Rough figures, taken from calculations and perturbed at random.

System: a-Ti0.50(Si,Ge)0.50/Si0.5Ge0.5 interface model 4 with Sb_Ge in plane 4 (site 3, first shell of 1 Ge and 3 Si); functional: approximate r2SCAN (VASP, relaxed, force limit: 0.01, spin orbit: False); electron Schottky barrier shift Δφ_Bn: about -0.36 eV.
For silicon contacted by amorphous Ti0.50Si0.50 (sample 17) with S in place of Si at site 1 of plane 2 (4 neighboring Si atoms), the electron Schottky barrier shift Δφ_Bn expected from approximate r2SCAN (VASP, relaxed) is -0.28 eV.
Evaluating the electron Schottky barrier shift Δφ_Bn for silicon contacted by amorphous Ti0.33Si0.67 (sample 3) with B in place of Si at site 2 of plane 3 (4 neighboring Si atoms) with approximate HSE06 with spin–orbit coupling (Ansatz) gives about 0.83 eV.
In the approximate r2SCAN (Ansatz, on VASP's structure) description of Ga for Ge in the film (site 15, with 5 Ti, 2 Ge and 2 Si as neighbours) at a contact of amorphous Ti0.50(Si,Ge)0.50 on Si0.5Ge0.5, wide sample 4, the electron Schottky barrier shift Δφ_Bn is about -0.06 eV.
For a system consisting of the amorphous Ti0.62(Si,Ge)0.38 contact to Si0.5Ge0.5 with Si replaced by Ga at film site 4 (sample 4, neighbouring atoms 6 Ti, 2 Ge and 2 Si), the approximate HSE06 with spin–orbit coupling electron Schottky barrier shift Δφ_Bn is 0.0 eV.
What does approximate HSE06 (Ansatz, unrelaxed, spin orbit: False) give for the electron Schottky barrier shift Δφ_Bn of interstitial Sb in the amorphous film of an a-Ti0.50Si0.50/Si contact (site 1, 4 Ti and 5 Si neighbors, sample 23)? -0.12 eV.
